Output of a DFT surrogate for materials that may not exist:

compound	space group	theory	remark	result
Hf1 O4 Sn1 (010)	No. 65	ML-r2SCAN	-	ionization potential (IP) 7.61 eV
non-crystalline As$_{61}$Sb$_{11}$Te$_{28}$ (at.%)	-	ML-r2SCAN+rVV10	a learned potential made the glass	E-modulus 24.8 GPa